Estimates from a network trained on simulations

## amorphous Sr72Ag28 oxide
ML-r²SCAN results
remark: a learned potential made the glass
static dielectric constant: 14.5

## HfTiSiOx glass (Hf:Ti:Si = 85:8:7)
ML-r²SCAN results
remark: a learned potential made the glass
static dielectric constant: 18.2

## amorphous As39W34Ge27 oxide
ML-r²SCAN results
remark: a learned potential made the glass
static dielectric constant: 8.2

## amorphous Si55Ta22Ti23 oxide
ML-r²SCAN results
remark: a learned potential made the glass
static dielectric constant: 8.2

## SiBNH glass (atomic ratio Si:B:N:H = 40:9:7:44, 1.956 g/cm3)
ML-r²SCAN results
remark: a learned potential made the glass
static dielectric constant: 9.9

## amorphous Si78Ca22 oxynitride with 30% N
ML-r²SCAN results
remark: a learned potential made the glass
static dielectric constant: 7.5

## S₀.₅₁Ga₀.₂₇Ti₀.₁₂As₀.₁ glass
ML-r²SCAN results
remark: a learned potential made the glass
static dielectric constant: 13.9

## Sb₀.₃₄Te₀.₂₆S₀.₂₁Ag₀.₁₉ glass
ML-r²SCAN results
remark: a learned potential made the glass
static dielectric constant: 33.1

## amorphous Hf66Ti34 oxide
ML-r²SCAN results
remark: a learned potential made the glass
static dielectric constant: 22.1

## silicon magnesium boron oxynitride glass (Si₀.₄₆Mg₀.₄B₀.₁₄O₀.₅₅₄N₀.₆₅₁)
ML-r²SCAN results
remark: a learned potential made the glass
static dielectric constant: 8.6

## amorphous Cu71Al19Zr10 oxide
ML-r²SCAN results
remark: a learned potential made the glass
static dielectric constant: 13.6

## silicon calcium oxynitride glass (Si₀.₇₅Ca₀.₂₅O₁.₂₉₅N₀.₃₀₄)
ML-r²SCAN results
remark: a learned potential made the glass
static dielectric constant: 7.24

## amorphous Nb51Zr31Ti18 oxide
ML-r²SCAN results
remark: a learned potential made the glass
static dielectric constant: 24.2

## Sb₀.₆Se₀.₂₉Hf₀.₁₁ glass
ML-r²SCAN results
remark: a learned potential made the glass
static dielectric constant: 36.5

## Zr₀.₇₄Al₀.₁₅Y₀.₀₈Ge₀.₀₃O₁.₈₉ glass
ML-r²SCAN results
remark: a learned potential made the glass
static dielectric constant: 20.8

## Si₀.₄₉B₀.₂₃Ge₀.₁₅Sr₀.₁₃O₁.₇₅ glass
ML-r²SCAN results
remark: a learned potential made the glass
static dielectric constant: 5.49

## amorphous Ti85Ni15 oxide
ML-r²SCAN results
remark: a learned potential made the glass
static dielectric constant: 29.9

## Ti₀.₂₉In₀.₂₉Hf₀.₂₂Sn₀.₂O₁.₈₆ glass
ML-r²SCAN results
remark: a learned potential made the glass
static dielectric constant: 19.0

## lanthanum hafnium zirconium magnesium oxynitride glass (La₀.₃₁Hf₀.₃₁Zr₀.₂₃Mg₀.₁₅O₀.₈₄₈N₀.₅₆₅)
ML-r²SCAN results
remark: a learned potential made the glass
static dielectric constant: 23.9

## Sn₀.₅₄Zn₀.₃₁Zr₀.₁₁In₀.₀₄O₁.₆₇ glass
ML-r²SCAN results
remark: a learned potential made the glass
static dielectric constant: 15.6

## Zr₀.₈₉Y₀.₁₁Ox glass
ML-r²SCAN results
remark: a learned potential made the glass
static dielectric constant: 23.6

## (HfO₂)₀.₅₉₂(La₂O₃)₀.₂₁₈(Al₂O₃)₀.₁₉ glass
ML-r²SCAN results
remark: a learned potential made the glass
static dielectric constant: 18.4

## amorphous Hf79La21 oxynitride with 44% N
ML-r²SCAN results
remark: a learned potential made the glass
static dielectric constant: 24.5

## silicon zirconium magnesium oxynitride glass (Si₀.₆Zr₀.₂₃Mg₀.₁₇O₀.₆₈N₀.₇₆₇)
ML-r²SCAN results
remark: a learned potential made the glass
static dielectric constant: 12.0

## amorphous Si67Al30Na3 oxide
ML-r²SCAN results
remark: a learned potential made the glass
static dielectric constant: 4.76

## amorphous Fe63K31Ge6 oxide
ML-r²SCAN results
remark: a learned potential made the glass
static dielectric constant: 10.0

## silicon-carbon-nitrogen glass (52 at.% Si, 20 at.% C and 28 at.% N, 2.433 g/cm3)
ML-r²SCAN results
remark: a learned potential made the glass
static dielectric constant: 10.8

## Si₀.₆₄N₀.₂₇O₀.₀₉ glass (2.502 g/cm3)
ML-r²SCAN results
remark: a learned potential made the glass
static dielectric constant: 12.6

## amorphous Si60N20Li20 oxide
ML-r²SCAN results
remark: a learned potential made the glass
static dielectric constant: 5.22

## Hf₀.₆₇Te₀.₂₆Si₀.₀₇Ox glass
ML-r²SCAN results
remark: a learned potential made the glass
static dielectric constant: 16.6

## La₀.₅Sb₀.₄₄S₀.₀₆ glass
ML-r²SCAN results
remark: a learned potential made the glass
static dielectric constant: 23.9

## Al₀.₇Ti₀.₃O₁.₆₅ glass
ML-r²SCAN results
remark: a learned potential made the glass
static dielectric constant: 13.4